Q: What does ML-r²SCAN give for the (1 0 1) facet of orthorhombic titanium manganese carbide Ti4MnC2 (Cmce, orthorhombic)?
A: The electron work function is 3.97 eV.

Q: What does ML-r²SCAN give for the (10-10) surface of Mn8C5 (P63mc)?
A: The electron work function is 4.15 eV.

Task: estimate the ML-r²SCAN result for the (1 0 1) facet of orthorhombic niobium nitride Nb3N (C2221, orthorhombic).
Answer: electron work function 3.68 eV

Q: What does ML-r²SCAN give for the (211) surface of Cr2Pt (I4/mcm)?
A: The electron work function is 4.40 eV.